Machine-learning estimates, not calculations

- bixbyite In2O3 in Ia-3, O_In-Ta_In complex: estimated HSE06 neutral binding energy 1.88 eV
- alpha-Al2O3 in R-3c, single Na interstitial as a nearest neighbour of the C-on-Al substitution: ML-estimated HSE06 (remark: shallow levels aren't counted) thermodynamic charge transition level (+2/+1) from the valence band 4.33 eV